Estimated by a model fitted to DFT

{"formula": "diamond cubic elemental silicon", "sg": "Fd-3m", "case": "substitutional Ag paired with substitutional Te", "xc": "surrogate HSE", "binding energy of the complex for Ag_Si^-1 + Te_Si^0 ⇌ (Ag_Si–Te_Si)^-1 (energy cost of separating the pair) [eV]": 2.16}
{"formula": "monoclinic ZrO2", "sg": "P21/c", "case": "Ga on Zr's site next to P on Zr's site", "xc": "estimated HSE", "binding energy of the complex for Fermi level at the host's own trapped hole's level (energy cost of separating the pair) [eV]": 0.44}
{"formula": "monoclinic gallia", "case": "Li atom occupying a Ga lattice site paired with a Mo atom occupying a Ga lattice site", "xc": "ML-predicted HSE", "binding energy of the complex for neutral pair from neutral constituents (energy cost of separating the pair) [eV]": 4.15}
{"formula": "hafnium zirconate", "sg": "Pc", "case": "C atom occupying a Zr lattice site paired with a Cr interstitial, chemically ordered alloy", "xc": "surrogate HSE", "binding energy of the complex for C_Zr^-2 + Cr_i^0 ⇌ (C_Zr–Cr_i)^-2 (energy cost of separating the pair) [eV]": 2.53}
{"formula": "low quartz (silicon(IV) oxide)", "case": "Ge atom occupying a Si lattice site paired with a Be interstitial", "xc": "surrogate HSE", "binding energy of the complex for Ge_Si^0 + Be_i^+1 ⇌ (Ge_Si–Be_i)^+1 (energy cost of separating the pair) [eV]": 1.68}
{"formula": "C-type scandium(III) oxide", "case": "vacant Sc site paired with a Cl interstitial", "xc": "ML-predicted HSE", "binding energy of the complex for Va_Sc^+1 + Cl_i^+1 ⇌ (Va_Sc–Cl_i)^+2 (energy cost of separating the pair) [eV]": 2.13}
{"formula": "diamond-cubic germanium", "case": "substitutional Bi paired with an O interstitial", "xc": "ML-predicted HSE", "binding energy of the complex for neutral pair from neutral constituents (energy cost of separating the pair) [eV]": 0.01}
{"formula": "alpha-beryllium monoxide", "case": "C atom occupying an O lattice site paired with a Cl atom occupying an O lattice site", "xc": "ML-estimated HSE", "binding energy of the complex for neutral pair from neutral constituents (energy cost of separating the pair) [eV]": 5.9}
{"formula": "m-hafnium dioxide", "case": "As atom occupying a Hf lattice site paired with a Mg atom occupying a Hf lattice site", "xc": "estimated HSE", "binding energy of the complex for Fermi energy at the conduction band edge (energy cost of separating the pair) [eV]": -0.9}
{"formula": "hexagonal lanthanum(III) oxide", "case": "C atom occupying an O lattice site paired with a N atom occupying an O lattice site", "xc": "surrogate HSE", "binding energy of the complex for C_O^+4 + N_O^-1 ⇌ (C_O–N_O)^+3 (energy cost of separating the pair) [eV]": 2.56}
{"formula": "rutile tin(IV) oxide", "case": "Li atom occupying a Sn lattice site paired with a Zn atom occupying a Sn lattice site", "xc": "ML-predicted HSE", "binding energy of the complex for Li_Sn^0 + Zn_Sn^0 ⇌ (Li_Sn–Zn_Sn)^0 (energy cost of separating the pair) [eV]": 1.84}
{"formula": "zinc-blende SiGe", "sg": "F-43m", "case": "Ga on Si's site next to interstitial Cu, an ordered alloy", "xc": "ML-HSE", "binding energy of the complex for Fermi energy at the conduction band edge (energy cost of separating the pair) [eV]": 0.3}
{"formula": "rutile GeO2", "sg": "P42/mnm", "case": "F on O's site next to Y on Ge's site", "xc": "ML-estimated HSE", "binding energy of the complex for neutral pair from neutral constituents (energy cost of separating the pair) [eV]": 4.07}
{"formula": "c-boron nitride", "case": "K atom occupying a B lattice site paired with a vacant B site", "xc": "ML-HSE", "binding energy of the complex for K_B^-2 + Va_B^-1 ⇌ (K_B–Va_B)^-3 (energy cost of separating the pair) [eV]": 1.75}
{"formula": "wurtzite zinc monoxide", "case": "Mg atom occupying a Zn lattice site paired with a Cl interstitial", "xc": "ML-estimated HSE", "binding energy of the complex for Mg_Zn^0 + Cl_i^+1 ⇌ (Mg_Zn–Cl_i)^+1 (energy cost of separating the pair) [eV]": 0.13}
{"formula": "Cu2O", "sg": "Pn-3m", "case": "Na on Cu's site next to W on Cu's site", "xc": "surrogate HSE", "binding energy of the complex for Fermi energy at the conduction band edge (energy cost of separating the pair) [eV]": 0.01}
{"formula": "diamond (carbon)", "case": "H interstitial paired with a Ni interstitial", "xc": "ML-predicted HSE", "binding energy of the complex for Fermi energy at the conduction band edge (energy cost of separating the pair) [eV]": 0.64}
{"formula": "bixbyite In2O3", "sg": "Ia-3", "case": "As on O's site next to interstitial H", "xc": "surrogate HSE", "binding energy of the complex for As_O^+5 + H_i^+1 ⇌ (As_O–H_i)^+6 (energy cost of separating the pair) [eV]": -1.45}
{"formula": "fluorite cerium(IV) oxide", "case": "Mo atom occupying a Ce lattice site paired with a H interstitial", "xc": "surrogate HSE", "binding energy of the complex for neutral pair from neutral constituents (energy cost of separating the pair) [eV]": 0.66}
{"formula": "wurtzite AlN", "sg": "P63mc", "case": "Se on N's site next to Si on Al's site", "xc": "estimated HSE", "binding energy of the complex for neutral pair from neutral constituents (energy cost of separating the pair) [eV]": 1.76}
{"formula": "alpha-aluminium oxide", "case": "F atom occupying an O lattice site paired with a Co interstitial", "xc": "surrogate HSE", "binding energy of the complex for F_O^+1 + Co_i^+3 ⇌ (F_O–Co_i)^+4 (energy cost of separating the pair) [eV]": -1.12}
{"formula": "beta-trisilicon tetranitride", "sg": "P63/m", "case": "Sb atom occupying a Si lattice site paired with a Be interstitial", "xc": "ML-predicted HSE", "binding energy of the complex for Sb_Si^+1 + Be_i^+2 ⇌ (Sb_Si–Be_i)^+3 (energy cost of separating the pair) [eV]": -1.29}
{"formula": "4H-carborundum", "case": "Si-on-C antisite defect paired with a Sr atom occupying a Si lattice site", "xc": "surrogate HSE", "binding energy of the complex for Fermi energy at mid-gap (energy cost of separating the pair) [eV]": 0.73}
{"formula": "sinoite (disilicon dinitride oxide)", "case": "B atom occupying a Si lattice site paired with a Ba atom occupying a Si lattice site", "xc": "ML-predicted HSE", "binding energy of the complex for B_Si^-1 + Ba_Si^0 ⇌ (B_Si–Ba_Si)^-1 (energy cost of separating the pair) [eV]": 1.34}
{"formula": "tetragonal strontium titanium oxide", "sg": "I4/mcm", "case": "Ag atom occupying a Sr lattice site paired with a Zr atom occupying a Ti lattice site", "xc": "estimated HSE", "binding energy of the complex for neutral pair from neutral constituents (energy cost of separating the pair) [eV]": -0.02}
{"formula": "2H-tungsten(IV) sulfide", "case": "Cu atom occupying a W lattice site paired with a Ni atom occupying a W lattice site", "xc": "ML-estimated HSE", "binding energy of the complex for Cu_W^-1 + Ni_W^-1 ⇌ (Cu_W–Ni_W)^-2 (energy cost of separating the pair) [eV]": 0.31}
{"formula": "2H-WSe2", "sg": "P63/mmc", "case": "Cd on W's site next to Te on Se's site", "xc": "estimated HSE", "binding energy of the complex for Cd_W^-1 + Te_Se^0 ⇌ (Cd_W–Te_Se)^-1 (energy cost of separating the pair) [eV]": 0.21}
{"formula": "zinc blende gallium(III) antimonide", "sg": "F-43m", "case": "S atom occupying a Sb lattice site paired with a vacant Ga site", "xc": "surrogate HSE", "binding energy of the complex for S_Sb^+1 + Va_Ga^-3 ⇌ (S_Sb–Va_Ga)^-2 (energy cost of separating the pair) [eV]": 1.2}
{"formula": "zinc blende gallium monoarsenide", "sg": "F-43m", "case": "H interstitial paired with a vanadium interstitial", "xc": "estimated HSE", "binding energy of the complex for H_i^-1 + vanadium_i^+1 ⇌ (H_i–vanadium_i)^0 (energy cost of separating the pair) [eV]": 1.36}
{"formula": "2H-molybdenum(IV) sulfide", "sg": "P63/mmc", "case": "K interstitial paired with a Na interstitial", "xc": "ML-HSE", "binding energy of the complex for K_i^+1 + Na_i^+1 ⇌ (K_i–Na_i)^+2 (energy cost of separating the pair) [eV]": -0.34}
{"formula": "zinc blende gallium monophosphide", "sg": "F-43m", "case": "Ge atom occupying a Ga lattice site paired with an O atom occupying a P lattice site", "xc": "ML-HSE", "binding energy of the complex for Ge_Ga^+1 + O_P^-1 + 2 e⁻ ⇌ (Ge_Ga–O_P)^-2 (energy cost of separating the pair) [eV]": 1.29}
{"formula": "indium gallium zinc oxide", "sg": "P2/m", "case": "Y atom occupying a Ga lattice site paired with a N interstitial, chemically ordered alloy", "xc": "ML-predicted HSE", "binding energy of the complex for Y_Ga^0 + N_i^+1 ⇌ (Y_Ga–N_i)^+1 (energy cost of separating the pair) [eV]": 0.22}